According to ML-r²SCAN+rVV10 with HSE06 band edges, I-42d CuInS2(101) on P-43m Cu3TaTe4(100) has an E_v(CuInS2) - E_v(Cu3TaTe4) of -0.33 eV.
At the ML-r2SCAN level, amorphous GeAsTeSe (atomic ratio Ge:As:Te:Se = 27:27:43:3) (remark: a learned potential made the glass) shows an ε(0) of 21.4.
At the ML-r²SCAN+rVV10 with HSE06 band edges level, LaOCl(001) contacted by LaCd(110) (remark: this method failed a lab check) shows an electron barrier height of 0.76 eV.
At the ML-HSE06 with spin-orbit coupling level, TlBiTe (space group #52) shows an estimated band gap of 0.27 eV.
At the ML-r2SCAN level, the HfSi/ZnTe(110) contact shows an interfacial energy of 1.03 J m-2.
At the ML-DD-RSH-CAM level, the N vacancy (V(N)) in Zn2NBr (space group #33) (remark: further charges may be stable) shows an ε(+1/0) − E_v of 3.44 eV.
According to ML-r²SCAN+rVV10, the Au(001)–TaC(001) interface (remark: this method failed a lab check) has an ideal work of separation (W_sep) of 2.04 J m-2.
According to ML-HSE06, Cu2SiTe2Se2 (space group #42) has an estimated band gap of 0.00 eV.
At the ML-HSE06+SOC level, GaN/In0.0625Al0.9375N on GaN(10−10) (remark: this method failed a lab check) shows an E_c(In0.0625Al0.9375N) - E_c(GaN) of 0.81 eV.
At the ML-r²SCAN+rVV10 level, the Sr3Sc2Ga2Ge3Au5 (120) surface (space group #26) shows a work function φ of 3.62 eV.
According to ML-r2SCAN, the La7NiPd12 (21-31) surface (space group #148) has a surface energy per unit area of 1.08 J m-2.
According to ML-r2SCAN, the Dy6SbBi2 (110) surface (space group #82) has a surface energy per unit area of 0.95 J m-2.